Output of a DFT surrogate (not first-principles results):

ordered CaTe₀.₇₅Se₀.₂₅ (space group No. 13) was studied in ML-r2SCAN+rVV10 and r2SCAN, where its averaged LO-phonon energy ELO equals 28.3 meV.
Within ML-r2SCAN, F₆Na₂Ti (space group No. 164) is found to have an averaged LO-phonon energy ELO of 49.1 meV.
BaMo₂O₁₁Se₂ (space group No. 2) was studied in ML-r2SCAN+rVV10 and r2SCAN, where its averaged LO-phonon energy ELO equals 48.8 meV.
Within ML-r2SCAN+rVV10 and r2SCAN, Ag3TaTe4 (space group P-43m) is found to have an averaged LO-phonon energy ELO of 13.4 meV.
Within ML-r2SCAN, YTa2InO8 (space group C2/c) is found to have an averaged LO-phonon energy ELO of 69.3 meV.
CsSnCl3 (space group P4/n) was studied in ML-r2SCAN+rVV10 and r2SCAN, where its averaged LO-phonon energy ELO equals 21.1 meV.
Ba3HfS5 (space group I4/mcm) was studied in ML-r2SCAN+rVV10 and r2SCAN, where its averaged LO-phonon energy ELO equals 25.6 meV.
GaLiSe₂ (space group No. 166) was studied in ML-r2SCAN+rVV10 and r2SCAN, where its averaged LO-phonon energy ELO equals 33.6 meV.
Cs₂F₆NaTl (space group No. 225) was studied in ML-r2SCAN, where its averaged LO-phonon energy ELO equals 32.6 meV.
ZrRhBi (space group F-43m) was studied in ML-r2SCAN, where its averaged LO-phonon energy ELO equals 26.5 meV.
Within ML-r2SCAN+rVV10 and r2SCAN, Al₂In₂Li₃Te₁₀V (space group No. 2) is found to have an averaged LO-phonon energy ELO of 23.3 meV.
Al₄Ba₄SnTe₁₂ (space group No. 166) was studied in ML-r2SCAN+rVV10 and r2SCAN, where its averaged LO-phonon energy ELO equals 14.7 meV.
Li₂O (space group No. 136) was studied in ML-r2SCAN, where its averaged LO-phonon energy ELO equals 87.3 meV.
Within ML-r2SCAN, HfTiPb2O8 (space group Fdd2) is found to have an averaged LO-phonon energy ELO of 63.2 meV.
F₂Na₃S₂Zn (space group No. 69) was studied in ML-r2SCAN, where its averaged LO-phonon energy ELO equals 35.2 meV.
Al₄As₄MgTe (space group No. 160) was studied in ML-r2SCAN, where its averaged LO-phonon energy ELO equals 41.8 meV.